Estimated by a model fitted to DFT

At the ML-predicted HSE06 level, one H atom in an interstitial position next to Cl on the O sublattice in bixbyite In2O3 shows a complex binding energy with E_F at the host's own trapped hole's level of -0.31 eV.
At the surrogate HSE06 level, a nearest-neighbor pair of a N atom occupying an O site and an In_Zr substitution in m-ZrO2 shows a binding energy (attraction positive) for In_Zr(-1) + N_O(+4) → In_Zr–N_O(+3) of 1.44 eV.